{"formula": "Ba3Zn2Al4", "sg": "C2/m", "case": "(11-1) surface", "xc": "ML-r²SCAN", "work function [eV]": 2.6}